compound & space group & functional & resistivity times mean free path [×10⁻¹⁶ Ω m²] \\
\hline
silver arsenide Ag$_{3}$As$_{2}$ & No. 10 & ML-r2SCAN+rVV10 & 18.8 \\
Ca-Ir-Zn-Ag compound CaIrZnAg & No. 12 & ML-r2SCAN & 17.9 \\
Nb$_{3}$Al$_{3}$Cr$_{2}$Ga$_{2}$Co$_{2}$C$_{4}$ & No. 156 & ML-r2SCAN & 30.9 \\
Y-Zn-In compound Y$_{2}$ZnIn$_{2}$ & No. 12 & ML-r2SCAN & 27.0 \\